These calculated values have been blurred a little, so none is exact

At the approximate HSE06 level, the F_{O}–H_{i} center in sinoite (Si2N2O) (remark: the host may rearrange around F_O–H_i(0)) shows a (-2/0) CTL above the VBM of 5.69 eV.
According to approximate HSE06, the Ti_{Hf}–H_{i} center in hafnon (HfSiO4) has a (-2/0) CTL above the VBM of 5.13 eV.